Estimated by a model fitted to DFT

P63/mmc Ru (10-10)/P63/mmc Zr2InN (0001) by ML-estimated r2SCAN+rVV10 → ideal work of separation 5.34 J/m^2
I4/mcm TiSb2(101) on P4/nbm BaAl2Te4(100) by ML-estimated r2SCAN+rVV10 (remark: this method failed a lab check: work of separation) → ideal work of separation 0.56 J/m^2
F-43m InAs(110) on R-3m RbTbS2(10-14) by ML-estimated r2SCAN+rVV10 → ideal work of separation 0.47 J/m^2
Fm-3m Pb(100) on P-421m BaS3(100) by ML-estimated r2SCAN+rVV10 (remark: this method failed a lab check: work of separation) → ideal work of separation 0.5 J/m^2
Mo(110) on PtSi(210) (MnP structure) by ML-estimated r2SCAN+rVV10 (remark: this method has passed no lab check, and failed one on pairs that react) → ideal work of separation 3.61 J/m^2
interface between K (110) and Pd-terminated delafossite-type PdCoO2 (0001) by ML-estimated r2SCAN+rVV10 (remark: this method has passed no lab check, and failed one on pairs that react) → ideal work of separation 1.43 J/m^2
P42/n Zr3Si (100)/Pm-3m YMg (110) by ML-estimated r2SCAN+rVV10 → ideal work of separation 2.49 J/m^2
Fm-3m Li2Te (111)/I41/a SrWO4 (112) by ML-estimated r2SCAN+rVV10 → ideal work of separation 0.54 J/m^2
Pm-3m BaMoO3(100) on P4/nmm BaZrN2(001) by ML-estimated r2SCAN+rVV10 (remark: this method failed a lab check: work of separation) → ideal work of separation 3.42 J/m^2
R-3 BaSnF6(01-12) on Fm-3m CdO(100) by ML-estimated r2SCAN+rVV10 → ideal work of separation 0.42 J/m^2
P42/mnm IrO2 (100)/P6/mmm FeSn (10-10) by ML-estimated r2SCAN+rVV10 → ideal work of separation 3.12 J/m^2
Fm-3m Au(100) on Fm-3m Cu(111) by ML-estimated r2SCAN+rVV10 → ideal work of separation 2.97 J/m^2
P63/mmc Dy (10-10)/P21/m MoTe2 (001) by ML-estimated r2SCAN+rVV10 → ideal work of separation 1.73 J/m^2
Pm-3m MgAu (110)/R-3 ScCl3 (0001) by ML-estimated r2SCAN+rVV10 (remark: this method failed a lab check: work of separation) → ideal work of separation 0.27 J/m^2
Im-3m Nb (100)/Cmcm ZrSi2 (021) by ML-estimated r2SCAN+rVV10 → ideal work of separation 3.99 J/m^2
Pm-3m HoHg (110)/Fd-3m LaRh2 (110) by ML-estimated r2SCAN+rVV10 → ideal work of separation 3.09 J/m^2
interface between Pb (111) and rock salt-type TiC (001) by ML-estimated r2SCAN+rVV10 (remark: this method has passed no lab check, and failed one on pairs that react) → ideal work of separation 1.12 J/m^2
interface between Cd (0001) and Sc-terminated aluminium diboride-type ScB2 (0001) by ML-estimated r2SCAN+rVV10 (remark: this method has passed no lab check, and failed one on pairs that react) → ideal work of separation 2.15 J/m^2
P63/mmc Tb (0001)/Fm-3m NbN (100) by ML-estimated r2SCAN+rVV10 → ideal work of separation 2.91 J/m^2
P6222 TaGe2(0001) on Fm-3m TiN(100) by ML-estimated r2SCAN+rVV10 → ideal work of separation 1.86 J/m^2
interface between Sb (0001) and BaO-terminated cubic perovskite-type BaSnO3 (001) by ML-estimated r2SCAN+rVV10 (remark: this method failed a lab check: a work of adhesion's change between two substrates) → ideal work of separation 0.44 J/m^2
P-3m1 BaMg2Sb2 (0001)/Pnma Sb2Se3 (101) by ML-estimated r2SCAN+rVV10 → ideal work of separation 0.39 J/m^2
P21/m In6S7 (101)/Pm-3m SrTiO3 (110) by ML-estimated r2SCAN+rVV10 → ideal work of separation 0.61 J/m^2
P21/m TaSe3 (10-2)/P4/mmm MnPd (110) by ML-estimated r2SCAN+rVV10 → ideal work of separation 1.39 J/m^2